ML-r2SCAN+U+rVV10 gives Mg2NiWO6 in P2_1/c, no. 14 (remark: without LO-TO splitting) a highest Γ-point phonon frequency of 845 cm-1. ML-r2SCAN meta-GGA gives Th2HfSe6 in P-31m, no. 162 (remark: without LO-TO splitting) a highest Γ-point phonon frequency of 209 cm-1. ML-r2SCAN+U gives Bi2FeF8 in C2/m, no. 12 (remark: without LO-TO splitting) a highest Γ-point phonon frequency of 475 cm-1. ML-r2SCAN meta-GGA predicts that Cd3GeS4 in Pmm2 (remark: without LO-TO splitting) has a highest Γ-point phonon frequency of 299 cm-1. ML-r2SCANh predicts that GaAl4N5 in I-4, no. 82 (remark: without LO-TO splitting) has a highest Γ-point phonon frequency of 768 cm-1. ML-r2SCAN meta-GGA predicts that Ag2SeS2 in C2/m, no. 12 (remark: without LO-TO splitting) has a highest Γ-point phonon frequency of 376 cm-1. ML-r2SCAN meta-GGA gives C2H4LiO5P in P2_1/c, no. 14 (remark: without LO-TO splitting) a highest Γ-point phonon frequency of 3508 cm-1. ML-r2SCAN+U predicts that Ba7Ca2Mn5O20 in C2/c, no. 15 (remark: without LO-TO splitting) has a highest Γ-point phonon frequency of 798 cm-1.